Cu3Al4AsS6 (space group R3), (11-20) surface, from the bulk band edges
functional: ML-HSE06
valence band maximum below the vacuum level: 6.02 eV

orthorhombic Zr3CuN(132) surface (space group Cmcm)
functional: ML-r2SCAN
WF: 3.52 eV

hexagonal Ac3AgSiSe7 (space group P63)
functional: ML-r²SCAN+rVV10
low-frequency dielectric constant: 14.7

monoclinic MgGeO3 (space group C2/c), N substituting for O (N_O)
functional: ML-HSE06
remark: further charges may be stable
charge-state transition level (0/1−) referenced to the VBM: 2.14 eV